Machine-learning estimates, not calculations

Crystal, Space group, System, Functional, Remark, Result
zinc-blende ZnS, F-43m, Ag on Zn's site next to Li on Zn's site, estimated HSE06, -, pairing energy (energy cost of separating the pair) for (Ag_Zn-Li_Zn)^{-2} formed from Ag_Zn^{-1} + Li_Zn^{-1} -0.4 eV
alpha-alumina, -, Fe-for-Al substitution complexed with a P-for-O substitution, surrogate HSE06, shallow levels aren't counted, (-1/-2) double acceptor level above the valence band 5.24 eV
3C-silicon carbide, -, Bi-for-Si substitution complexed with a Si vacancy, estimated HSE06, shallow levels aren't counted, (+1/0) donor level above the valence band 0.71 eV
monoclinic hafnium oxide, "P21/c, no. 14", Al-for-Hf substitution complexed with a Cu interstitial, ML-estimated HSE06, shallow levels aren't counted, (+2/+1) double donor level above the valence band 0.81 eV
diamond cubic silicon, "Fd-3m, no. 227", substitutional Sn atom complexed with a Fe interstitial, surrogate HSE06, -, pairing energy (energy cost of separating the pair) for (Sn_Si-Fe_i)^{0} formed from Sn_Si^{0} + Fe_i^{0} -0.01 eV
baddeleyite (zirconia), -, As-for-O substitution complexed with a Cl-for-O substitution, estimated HSE06, shallow levels aren't counted, (0/-1) acceptor level below the conduction band 0.3 eV
rutile germanium dioxide, "P42/mnm, no. 136", Lu-for-Ge substitution complexed with a Co interstitial, ML-predicted HSE06, shallow levels aren't counted, (+1/0) donor level above the valence band 2.77 eV
zinc blende gallium antimonide, -, "Ga-vacancy-assisted migration of Ga-site Zr, 1- charge state", ML-HSE06, -, migration barrier 1.99 eV
ZB gallium arsenide, -, Li-for-Ga substitution complexed with a Re-for-Ga substitution, estimated HSE06, shallow levels aren't counted, acceptor ionization energy (0/-1) 0.76 eV
monoclinic gallium oxide, -, Cl-for-O substitution complexed with a Li-for-Ga substitution, estimated HSE06, shallow levels aren't counted, (+2/+1) double donor level below the conduction band 3.55 eV
β-Si3N4, P63/m, B on Si's site next to Se on N's site, estimated HSE06, -, pairing energy (energy cost of separating the pair) for Fermi level at the conduction band minimum 0.19 eV
rock salt magnesium oxide, -, Cl-for-O substitution complexed with an O vacancy, estimated HSE06, -, pairing energy (energy cost of separating the pair) for (Cl_O-V_O)^{+1} formed from Cl_O^{+1} + V_O^{0} 0.17 eV
wurtzite AlN, P63mc, P on N's site next to a vacancy of N, estimated HSE06, -, pairing energy (energy cost of separating the pair) for (P_N-V_N)^{-2} formed from P_N^{0} + V_N^{-2} 0.92 eV
calcium fluoride, "Fm-3m, no. 225", Al-for-Ca substitution complexed with a Sn-for-Ca substitution, ML-HSE06, shallow levels aren't counted, (-2/-3) triple acceptor level above the valence band 9.06 eV
h-boron nitride, -, F interstitial complexed with a Fe interstitial, ML-HSE06, shallow levels aren't counted, (0/-1) acceptor level below the conduction band 0.87 eV
wurtzite gallium nitride, -, S-for-N substitution complexed with a Co interstitial, surrogate HSE06, -, pairing energy (energy cost of separating the pair) for (S_N-Co_i)^{0} formed from S_N^{+1} + Co_i^{+1} + 2 e⁻ -0.55 eV
diamond-cubic Ge, Fd-3m, B on Ge's site next to Zn on Ge's site, ML-estimated HSE06, -, pairing energy (energy cost of separating the pair) for (B_Ge-Zn_Ge)^{-3} formed from B_Ge^{-1} + Zn_Ge^{-2} -0.6 eV
hexagonal lanthanum oxide, -, P-for-O substitution complexed with a Zr-for-La substitution, surrogate HSE06, -, pairing energy (energy cost of separating the pair) for (P_O-Zr_La)^{+8} formed from P_O^{+7} + Zr_La^{+1} 0.25 eV
rhombohedral lanthanum aluminate, "R-3c, no. 167", B-for-Al substitution complexed with a Re-for-Al substitution, ML-estimated HSE06, -, pairing energy (energy cost of separating the pair) for neutral pair from neutral constituents 0.25 eV
cubic diamond (carbon), -, substitutional Ag atom complexed with a Cr interstitial, ML-HSE06, -, pairing energy (energy cost of separating the pair) for (Ag_C-Cr_i)^{+1} formed from Ag_C^{0} + Cr_i^{+1} 5.02 eV
alpha-quartz silica, -, F-for-O substitution complexed with a S-for-O substitution, surrogate HSE06, -, pairing energy (energy cost of separating the pair) for (F_O-S_O)^{-1} formed from F_O^{-1} + S_O^{0} 0.72 eV
fcc platinum, -, Pt-vacancy-assisted migration of Pt-site In, surrogate r²SCAN, -, migration barrier 1.62 eV
zinc blende ZnTe, -, Sr-for-Zn substitution complexed with a Zn vacancy, ML-estimated HSE06, shallow levels aren't counted, acceptor ionization energy (0/-1) 0.43 eV
rock salt titanium carbide, -, Ti-vacancy-assisted migration of Ti-site Ta, surrogate r²SCAN, -, migration barrier 5.49 eV